Learned estimates of DFT results for materials that may not exist (not simulated directly):

At the ML-r²SCAN+rVV10 with HSE06 band edges level, the Mo (110)/ML TiS3 contact (remark: this method failed a lab check) shows a Schottky barrier to the conduction band of -0.07 eV.

At the ML-r²SCAN+rVV10 with HSE06 band edges level, the Ta (100)/ML MoS2 contact (remark: this method failed a lab check) shows a Schottky barrier to the conduction band of 0.91 eV.

According to ML-r²SCAN+rVV10 with HSE06 band edges, the Os (10-10)/ML ZrSe2 contact (remark: this method failed a lab check) has a Schottky barrier to the conduction band of 0.43 eV.

According to ML-r²SCAN+rVV10 with HSE06 band edges, monolayer MoS2 on W(110) (remark: this method failed a lab check) has a Schottky barrier to the conduction band of 0.79 eV.

At the ML-r²SCAN+rVV10 with HSE06 band edges level, the TaC (100)/ML PtTe2 contact (remark: this method failed a lab check) shows a Schottky barrier to the conduction band of 0.53 eV.

According to ML-r²SCAN+rVV10 with HSE06 band edges, the CoSi2 (111)/ML WSSe (S side down) contact (remark: this method failed a lab check) has a Schottky barrier to the conduction band of 1.10 eV.

At the ML-r²SCAN+rVV10 with HSE06 band edges level, the ZrTe2/ML PtTe2 contact (remark: this method failed a lab check) shows a Schottky barrier to the conduction band of 0.88 eV.

At the ML-r²SCAN+rVV10 with HSE06 band edges level, the Re (0001)/ML α-In2Se3 (tetrahedral In down) contact (remark: this method failed a lab check) shows a Schottky barrier to the conduction band of 0.14 eV.

At the ML-r²SCAN+rVV10 with HSE06 band edges level, monolayer SnO on Td-MoTe2 (remark: this method failed a lab check) shows a Schottky barrier to the conduction band of 2.51 eV.

At the ML-r²SCAN+rVV10 with HSE06 band edges level, monolayer Bi2Te3 on Zn(10-10) (remark: this method failed a lab check) shows a Schottky barrier to the conduction band of -0.64 eV.

At the ML-r²SCAN+rVV10 with HSE06 band edges level, the NbN (100)/ML antimonene contact (remark: this method failed a lab check) shows a Schottky barrier to the conduction band of 0.53 eV.

At the ML-r²SCAN+rVV10 with HSE06 band edges level, the Sn (100)/ML GeS contact (remark: this method failed a lab check) shows a Schottky barrier to the conduction band of 1.02 eV.

At the ML-r²SCAN+rVV10 with HSE06 band edges level, the Ag (111)/ML ZrSe2 contact (remark: this method failed a lab check) shows a Schottky barrier to the conduction band of 0.21 eV.

At the ML-r²SCAN+rVV10 with HSE06 band edges level, the As (0001)/ML PtS2 contact (remark: this method failed a lab check) shows a Schottky barrier to the conduction band of 0.43 eV.

According to ML-r²SCAN+rVV10 with HSE06 band edges, the PdBi2/ML MoSSe (S side down) contact (remark: this method failed a lab check) has a Schottky barrier to the conduction band of 0.19 eV.

At the ML-r²SCAN+rVV10 with HSE06 band edges level, the Sn (101)/ML PtSe2 contact (remark: this method failed a lab check) shows a Schottky barrier to the conduction band of 0.73 eV.

At the ML-r²SCAN+rVV10 with HSE06 band edges level, the Ca2N/ML BiOI contact (remark: this method failed a lab check) shows a Schottky barrier to the conduction band of -0.73 eV.

At the ML-r²SCAN+rVV10 with HSE06 band edges level, the Pt (111)/ML BiOI contact (remark: this method failed a lab check) shows a Schottky barrier to the conduction band of -0.13 eV.

According to ML-r²SCAN+rVV10 with HSE06 band edges, the Al (100)/ML PdSe2 contact (remark: this method failed a lab check) has a Schottky barrier to the conduction band of 1.07 eV.

According to ML-r²SCAN+rVV10 with HSE06 band edges, the 1T-TaS2/ML SnS2 contact (remark: this method failed a lab check) has a Schottky barrier to the conduction band of 0.36 eV.

At the ML-r²SCAN+rVV10 with HSE06 band edges level, the Pt (111)/ML PtTe2 contact (remark: this method failed a lab check) shows a Schottky barrier to the conduction band of 1.02 eV.

According to ML-r²SCAN+rVV10 with HSE06 band edges, the ZrSiTe/ML GaS contact (remark: this method failed a lab check) has a Schottky barrier to the conduction band of 1.33 eV.

According to ML-r²SCAN+rVV10 with HSE06 band edges, the Co (10-10)/ML HfSe2 contact (remark: this method failed a lab check) has a Schottky barrier to the conduction band of 0.21 eV.

According to ML-r²SCAN+rVV10 with HSE06 band edges, the Mo (111)/ML arsenene contact (remark: this method failed a lab check) has a Schottky barrier to the conduction band of 1.10 eV.

According to ML-r²SCAN+rVV10 with HSE06 band edges, the TiTe2/ML HfSe2 contact (remark: this method failed a lab check) has a Schottky barrier to the conduction band of 0.31 eV.

At the ML-r²SCAN+rVV10 with HSE06 band edges level, the TaS2/ML HfSe2 contact (remark: this method failed a lab check) shows a Schottky barrier to the conduction band of 1.14 eV.

According to ML-r²SCAN+rVV10 with HSE06 band edges, the Pt3Sn (111)/ML GaSe contact (remark: this method failed a lab check) has a Schottky barrier to the conduction band of 1.11 eV.

At the ML-r²SCAN+rVV10 with HSE06 band edges level, monolayer GaSe on Ir(110) (remark: this method failed a lab check) shows a Schottky barrier to the conduction band of 0.99 eV.

According to ML-r²SCAN+rVV10 with HSE06 band edges, monolayer h-BN on Hf(0001) (remark: this method failed a lab check) has a Schottky barrier to the conduction band of 2.02 eV.

According to ML-r²SCAN+rVV10 with HSE06 band edges, monolayer arsenene on Pd(110) (remark: this method failed a lab check) has a Schottky barrier to the conduction band of 0.98 eV.

According to ML-r²SCAN+rVV10 with HSE06 band edges, the Mg (10-10)/ML WS2 contact (remark: this method failed a lab check) has a Schottky barrier to the conduction band of 0.39 eV.

According to ML-r²SCAN+rVV10 with HSE06 band edges, monolayer ZrNCl on Ru(11-20) (remark: this method failed a lab check) has a Schottky barrier to the conduction band of 0.00 eV.